spinel-type Li₂MoO₄ was studied in ML-DFT (r2SCAN), where its ionic permittivity equals 6.
Within ML-DFT (r2SCAN), Al₂In₅ in P4/mbm, No. 127 is found to have a Fermi-level density of states of 0.42 per eV per atom.
Within ML-r²SCAN with HSE06 band edges, the Mo₂N–O-terminated diamond(001) interface (remark: this method failed a lab check) is found to have a p-type barrier height of 2.1 eV.
LaAgPO in P1, No. 1 was studied in ML-DFT (r2SCAN), where its product of resistivity and mean free path equals 84 ×10⁻¹⁶ Ω m².
Sr₆NdAl₇O₁₈ in R-3, No. 148 was studied in ML-DFT (r2SCAN), where its transverse acoustic velocity equals 3.5 km/s.
Within ML-r²SCAN+rVV10, TaAsSe in P-6, No. 174 is found to have an imaginary part of the interband dielectric function at 3 eV of 11.
Cr₅Pb₂F₁₂ in C2/m, No. 12 was studied in ML-DFT (r2SCAN), where its splitting between the top valence band and the next same-spin band equals 0.19 eV.
Ta21VW2 in Pmn21 was studied in ML-r²SCAN+rVV10, where its mean atomic volume equals 18 Å^3/atom.